Estimated by a model fitted to DFT

{"formula": "hexagonal La2O3", "case": "nearest-neighbour pair of a single Ga atom replacing La and Sc on the La sublattice", "xc": "ML-HSE06", "remark": "shallow levels aren't counted", "thermodynamic +1/0 level above the valence band [eV]": 0.63}
{"formula": "β-Ga2O3", "case": "nearest-neighbor pair of the Ga vacancy and Sb on the Ga site", "xc": "estimated HSE06", "remark": "shallow levels aren't counted", "ε(0/-1) − E_V [eV]": 1.53}
{"formula": "orthorhombic Si2N2O", "case": "complex of interstitial copper and an extra, interstitial hydrogen atom", "xc": "ML-estimated HSE06", "remark": "shallow levels aren't counted", "E(+2/0) − E_VBM [eV]": 2.62}
{"formula": "cubic GaP", "case": "Cd at a Ga site next to In substituting for Ga", "xc": "ML-estimated HSE06", "neutral binding energy [eV]": -0.01}
{"formula": "2H-MoS2", "case": "Cl on S's site next to interstitial Cl", "xc": "ML-estimated HSE06", "energy gain upon Cl_S(+1) + Cl_i(+1) → Cl_S–Cl_i(+2) [eV]": -0.06}
{"formula": "4H-SiC", "case": "substitutional Sr on the C sublattice paired with a Co interstitial", "xc": "estimated HSE06", "remark": "shallow levels aren't counted", "transition level above valence band (0/-1) [eV]": 2.11}
{"formula": "alpha-SnO", "sg": "P4/nmm", "case": "Be at a site normally held by Sn next to the Sr-on-Sn substitution", "xc": "ML-estimated HSE06", "binding energy of the complex formed via Be_Sn(-2) + Sr_Sn(0) → Be_Sn–Sr_Sn(-2) [eV]": 0.33}
{"formula": "InGaAs2", "case": "+3 state of interstitially diffusing Cr, ordered zinc-blende", "xc": "ML-estimated r2SCAN", "hopping barrier for long-range diffusion [eV]": 1.03}
{"formula": "quartz-type GeO2", "case": "1NN complex of the Br_O substitutional defect with the Li_Ge substitutional defect", "xc": "ML-predicted HSE06", "binding energy when E_F lies at the conduction band's bottom [eV]": 2.92}
{"formula": "germanium", "case": "1NN complex of the Cr interstitial with substitutional N on the Ge site", "xc": "ML-HSE06", "binding energy (attraction positive) for N_Ge(0) + Cr_i(+1) → N_Ge–Cr_i(+1) [eV]": 1.67}
{"formula": "α-GaN", "case": "Ca atom occupying a Ga site next to P substituting for Ga", "xc": "estimated HSE06", "charge-conserving binding energy for Ca_Ga(-1) + P_Ga(+2) → Ca_Ga–P_Ga(+1) [eV]": 1.31}
{"formula": "diamond cubic Si", "sg": "Fd-3m", "case": "first-neighbour pair formed by a single Cl interstitial and the Fe interstitial", "xc": "ML-predicted HSE06", "remark": "shallow levels aren't counted", "energy of the +2/+1 transition above the valence band top [eV]": 0.14}
{"formula": "diamond", "case": "interstitial Cu atom immediately neighbouring Sn occupying one C site", "xc": "ML-estimated HSE06", "remark": "shallow levels aren't counted", "transition level above valence band (+1/0) [eV]": 3.4}
{"formula": "C-type Y2O3", "case": "Ta_Y-V_Y pair", "xc": "ML-predicted HSE06", "remark": "shallow levels aren't counted", "-1/-2 transition level relative to the CBM (downward) [eV]": 0.5}
{"formula": "cubic Sc2O3", "sg": "Ia-3", "case": "single Sr atom replacing Sc directly beside the P-on-O substitution", "xc": "ML-estimated HSE06", "remark": "shallow levels aren't counted", "ε(0/-2) above the valence band maximum [eV]": 3.13}
{"formula": "ZnO", "sg": "P63mc", "case": "Ni migration by the interstitial mechanism, wurtzite, charge +1", "xc": "ML-predicted HSE06", "long-range migration barrier [eV]": 0.42}